Estimates, from a fitted model

# ML-estimated band gap [electron volts]; ML-estimated shear modulus [GPa]
Fe1.8Co0.2BP3O12 is 3.3 47.5
Cr$_2$PrP$_{14}$ is 0.13 51
RbLaTe2O8 is 3.3 34.1
CsMnB$_3$O$_6$ is 4.6 26.1
Y$_5$Cd$_8$O$_{15}$F is 3.4 50.0
cubic CsTa0.7Sb0.3WO6 (Fd-3m) is 3.5 48.8
PAu(IO4)2 is 2.7 17.0
VYSr$_2$O$_6$ is 2.8 57
ErGd$_2$ClO$_4$ is 5.2 46.0
Cd$_{0.1852}$Ba$_{0.7408}$Al$_{0.066}$Te$_{1.008}$ is 2.2 16.9
CaB5.25C0.75 is 1.5 94
Cd$_{0.98}$Zn$_{0.02}$S is 2.5 17.9
Cu$_{2.05}$Fe$_{0.98}$Sn$_{0.99}$Se$_{3.95}$S$_{0.05}$ is 1.1 21.8
SbFeS$_2$O is 1.2 21.3
CuGa$_{0.7}$In$_{0.3}$Se$_2$ is 1.4 26.8
Sr$_{0.5}$Ba$_{1.5}$GeSe$_4$ is 2.2 16.2